According to ML-HSE, ZrGa4SiO10 (P2/m, monoclinic) has a birefringence Δn of 0.064.
At the ML-r2SCAN + spin-orbit coupling level, Ra2LaNbO6 (C2/m, monoclinic) shows a spin-orbit-induced spin splitting in the valence band of 0.00 meV.